Q: What does ML-RPBE give for the PdGe3Au4(104) surface (P4/mmm)?
A: The adsorption energy of O by RPBE is 0.76 eV.

Q: What does ML-r²SCAN give for the MoZr2Ir2(0001) surface (R-3m)?
A: The adsorption energy of HCOO by r2SCAN is -3.25 eV.